ML estimates for materials that may not exist

When NbO on InAlP2(110) is calculated with ML-r²SCAN with HSE06 band edges (remark: this method failed a lab check), the electron barrier is 1.17 eV.
When ZrOs on an O-terminated diamond(001) substrate is calculated with ML-r²SCAN with HSE06 band edges (remark: this method failed a lab check), the electron barrier is 3.90 eV.
We ran ML-r²SCAN with HSE06 band edges on Re on a diamond(001) substrate (remark: this method failed a lab check) and found that its electron barrier is 4.35 eV.
When NbN on a GaN(10-10) substrate is calculated with ML-r²SCAN with HSE06 band edges (remark: this method failed a lab check), the electron barrier is 0.81 eV.
When NiZn on an InAlAs2(110) substrate is calculated with ML-r²SCAN with HSE06 band edges (remark: this method failed a lab check), the electron barrier is 0.47 eV.
We ran ML-r²SCAN with HSE06 band edges on La2Sn5 on an AlGaAs2(001) substrate (remark: this method failed a lab check) and found that its electron barrier is 0.75 eV.
When PtSn2 on a F-terminated diamond(001) substrate is calculated with ML-r²SCAN with HSE06 band edges (remark: this method failed a lab check), the electron barrier is 1.36 eV.
When Mg2Er on a Si(110) substrate, with segregated Ga is calculated with ML-r²SCAN with HSE06 band edges (remark: this method failed a lab check; 4f levels left out), the electron barrier is 0.43 eV.